According to ML-HSE06 + spin-orbit coupling, a Si$_{1-x}$Ge$_{x}$ (x = 0.15625)/In$_{0.375}$Al$_{0.25}$Ga$_{0.375}$As heterostructure, pseudomorphic on GaAs(001) (remark: this method failed a lab check) has a conduction band offset (In$_{0.375}$Al$_{0.25}$Ga$_{0.375}$As relative to Si$_{0.84375}$Ge$_{0.15625}$) of 0.41 eV. At the ML-HSE06 on a learned potential's paths level, Cr migration by the vacancy mechanism in NaCrSnSe4 (space group Pm) (charge: 1, path: the easiest) shows an E$_{mig}$ of 1.35 eV. At the ML-PBEsol + spin-orbit coupling level, orthorhombic HfTi$_{2}$N (space group No. 65) shows a ρ(300 K) of 20.8 micro-ohm cm. According to ML-r2SCAN+rVV10, orthorhombic Ir$_{2}$TaSb$_{2}$ (space group No. 55) has a ΔE$_{f}$ of -0.32 eV per atom. At the ML-DFT (r2SCAN) level, cubic PtSbP (space group No. 198) shows an average electron effective mass of 0.49 m0. According to ML-hybrid DFT (HSE06), orthorhombic Ca$_{2}$InO$_{2}$ (space group No. 47) has an estimated band-gap energy of 0.00 eV. According to ML-hybrid DFT (HSE06), the (210) face of cubic TlRaBiTeO$_{6}$ (space group No. 216) (from the bulk band edges) has an IP of 5.09 eV. According to ML-r2SCAN+rVV10, amorphous Al57Si39Y4 oxynitride with 22% N (remark: a learned potential made the glass) has a ρ of 3.03 g cm⁻³.